Estimated by a model fitted to DFT

1. wurtzite gallium mononitride, Mn hopping between interstitial positions, +1 charge state: surrogate r2SCAN migration barrier 1.22 eV
2. zinc blende gallium monophosphide, Zr hopping between interstitial positions, neutral: estimated r2SCAN migration barrier 1.67 eV
3. 3C-carborundum, diffusion of the Zn_{C}-V_{C} complex, neutral: estimated r2SCAN migration barrier 5.28 eV
4. tetragonal zirconium(IV) oxide, Sn hopping between interstitial positions, +2 charge state: ML-estimated HSE06 migration barrier 1.79 eV
5. wurtzite aluminium nitride, B hopping between interstitial positions, +1 charge state: estimated r2SCAN migration barrier 1.25 eV
6. Al2O3 (space group C2/m), Ru migration by the interstitial mechanism, θ-phase, charge +3: ML-HSE06 migration barrier 1.22 eV
7. Sc2O3 (space group Ia-3), Cd migration by the vacancy mechanism, bixbyite, on Sc's site, paired with a vacancy of Sc, charge -4: estimated HSE06 migration barrier 2.39 eV
8. Si (space group Fd-3m), Sc migration by the interstitial mechanism, diamond-cubic, charge +1: ML-predicted HSE06 migration barrier 1.71 eV
9. rutile titanium(IV) oxide, diffusion of the Be_{Ti}-V_{Ti} complex, -6 charge state: ML-HSE06 migration barrier 1.43 eV